Predictions of a model fitted to DFT (not simulated directly).

Crystal  Symmetry  System  Theory  Result
BaPd₂Pt  R3̄m, rhombohedral  -  ML-r2SCAN meta-GGA  formation energy -0.55 eV per atom
Sr5CeGd4O13  Cm  -  ML-HSE06 hybrid DFT  electronic permittivity 3.59
Sc2AgSi3  Fmmm  -  ML-r2SCAN meta-GGA  plasma frequency 2.89 eV
VW2Si6  C222  (510) surface  ML-r2SCAN meta-GGA  surface energy 2.08 J/m²